Estimates for ideal, clean interfaces

[estimated r2SCAN+rVV10] Nb3Au(110)/Th(100): work of separation (WoS) = 3.3 J m⁻²